About these data: all values are estimated by a machine-learned model of the named method and are neither calculated nor measured. Some random noise has been added.

As for Ca occupying one Ge site with a single Hf interstitial as its nearest neighbour in Ge (Fd-3m), the pair stabilization energy (energy saved by combining two neutral defects into a neutral complex) with ML-estimated HSE06 comes out at 2.25 eV.
With the ML-estimated r2SCAN functional, the best-site segregation energy for a single Mg atom replacing Si placed at the amorphous La0.9Ga0.1O1.5-on-SiGe(001) interface (remark: an idealized interface; a learned potential made the glass) works out to about -0.40 eV.
According to ML-estimated r2SCAN, the best-site segregation energy (interface minus semiconductor interior) for the CoSi (FeSi type)/SiGe(001) interface with the Pd_i defect (remark: an idealized interface) equals -1.5 eV.
Turning to the Ag-on-Si substitution in the first coordination shell of a substitutional N atom in silicon, the ML-estimated HSE06 pair binding strength (energy by which the neutral pair lies below its separate neutral constituents) amounts to 2.28 eV.
For a system consisting of Ag(111) on fluorite-type NiSi2(111) with an amount of Mg equivalent to 1/4 ML where the two meet (remark: not checked against measurements), the ML-estimated r2SCAN relaxed work of separation (impurity left on the energetically preferred surface) is 1.1 J/m2.
Checked the ML-estimated HSE06 trapping energy (energy released when the neutral cluster binds one more neutral interstitial) for a vacancy whose nearest neighbours include three Zn in Si (Fd-3m) with the Au_i defect attached and got about 3.7 eV.
The ML-estimated HSE06 number for the complex binding energy (sum of the two neutral formation energies minus that of the neutral pair) of a complex of H substituting for Ge and the Li-on-Si substitution at nearest-neighbour separation in SiGe (F-43m) is 2.1 eV.
Next is the Bi-on-Si substitution and a vacant C site side by side in 3C-SiC, where ML-estimated HSE06 puts the pairing energy (isolated neutral defects minus neutral pair, positive if bound) at 3.71 eV.
The value we adopt for the ML-estimated HSE06 binding energy (neutral pair relative to its separate neutral parts, positive if bound) of a complex of a single Na atom replacing Si and the N interstitial at nearest-neighbour separation in HfSiO4 (I41/amd) is about 4.9 eV.
[ML-estimated HSE06] The pair binding energy (neutral charge states, negative if unbound) for HfSiO4 (I41/amd) with Te occupying one O site sitting right next to As occupying one Si site is about 0.1 eV.
The short answer is that the ML-estimated HSE06 binding energy (separated minus paired, all defects neutral) for a single W atom replacing Si paired with the Ru interstitial at nearest-neighbour distance in Si is 2.09 eV.
The trap binding energy (last interstitial only, all species neutral, positive if trapped) for an extra C atom between lattice sites held at the vacancy-dopant cluster AlV in germanium, according to ML-estimated HSE06, is about 4.58 eV.
